the interface of InAsP (18.75% P) with InAsP (81.25% P), strained to InP (001) was studied in ML-HSE06 with spin–orbit coupling (remark: this method failed a lab check), where its valence band offset E_v(first layer) − E_v(second layer) equals 0.37 eV.